Machine-learning estimates, not calculations

Formula; Method; Remark; W_sep [J/m^2]
cerium(111)/titanium carbide (001) (rock salt structure) interface; ML-estimated r²SCAN+rVV10; this method has passed no lab check, and failed one on pairs that react; 2.63
ferroelectric orthorhombic zirconia(100)/monoclinic PbTi3O7(001); ML-estimated r²SCAN+rVV10; -; 1.61